Estimates for ideal, clean interfaces

Q: What does surrogate r²SCAN+rVV10 give for the HfO<sub>2</sub>(010) [Pbca]/orthorhombic GdAlO<sub>3</sub>(100) interface?
A: The work of separation W<sub>sep</sub> is 2.98 J/m².

Q: What does surrogate r²SCAN+rVV10 give for the orthorhombic ZrTe<sub>5</sub>(010)/TiSi<sub>2</sub>(001) [Fddd] interface?
A: The work of separation W<sub>sep</sub> is 0.86 J/m².

Q: What does surrogate r²SCAN+rVV10 give for Fm-3m InTe(111) on I4/mmm Gd2BiO2(101)?
A: The work of separation W<sub>sep</sub> is 0.72 J/m².

Task: estimate the surrogate r²SCAN+rVV10 result for Fm-3m K2SnCl6(100) on Pa-3 MgTe2(100).
Answer: work of separation W<sub>sep</sub> 0.3 J/m²

Q: What does surrogate r²SCAN+rVV10 give for the cubic TaC(100)/triclinic Ca<sub>2</sub>V<sub>2</sub>O<sub>7</sub>(101) interface (remark: this method failed a lab check: work of separation)?
A: The work of separation W<sub>sep</sub> is 1.1 J/m².

Task: estimate the surrogate r²SCAN+rVV10 result for the cubic SrTl(110)/orthorhombic LaRh(010) interface.
Answer: work of separation W<sub>sep</sub> 1.16 J/m²

Q: What does surrogate r²SCAN+rVV10 give for the orthorhombic perovskite SrNbO<sub>3</sub>(010)/rhombohedral LiPb(10-11) interface?
A: The work of separation W<sub>sep</sub> is 1.34 J/m².

Task: estimate the surrogate r²SCAN+rVV10 result for the cubic C(100)/cubic MgTe<sub>2</sub>(100) interface.
Answer: work of separation W<sub>sep</sub> 1.34 J/m²

Q: What does surrogate r²SCAN+rVV10 give for the CrSi2-type TaGe<sub>2</sub>(0001)/D8m W<sub>5</sub>Si<sub>3</sub>(110) interface?
A: The work of separation W<sub>sep</sub> is 3.91 J/m².

Task: estimate the surrogate r²SCAN+rVV10 result for Cmcm Hf3AlN(010) on Pm-3m YZn(111).
Answer: work of separation W<sub>sep</sub> 3.2 J/m²

Q: What does surrogate r²SCAN+rVV10 give for the tetragonal Ti<sub>2</sub>N(210)/rhombohedral CaCN<sub>2</sub>(01-12) interface (remark: this method failed a lab check: work of separation)?
A: The work of separation W<sub>sep</sub> is 1.2 J/m².

Q: What does surrogate r²SCAN+rVV10 give for Pnma SrRuO3(010) on P63mc MoN(10-10)?
A: The work of separation W<sub>sep</sub> is 3.62 J/m².

Q: What does surrogate r²SCAN+rVV10 give for the A15 Cr<sub>3</sub>Si(110)/cubic InSb(110) interface (remark: this method failed a lab check: work of separation)?
A: The work of separation W<sub>sep</sub> is 3.3 J/m².

Q: What does surrogate r²SCAN+rVV10 give for F-43m ScPdSb(100) on R-3m AgInO2(01-12)?
A: The work of separation W<sub>sep</sub> is 1.66 J/m².

Task: estimate the surrogate r²SCAN+rVV10 result for Zr(0001) on GeO<sub>2</sub>(0001) (quartz type) (remark: this method failed a lab check: a work of adhesion's change between two substrates).
Answer: work of separation W<sub>sep</sub> 2.14 J/m²

Task: estimate the surrogate r²SCAN+rVV10 result for the cubic ZrC(100)/L12 ScRh<sub>3</sub>(111) interface.
Answer: work of separation W<sub>sep</sub> 2.95 J/m²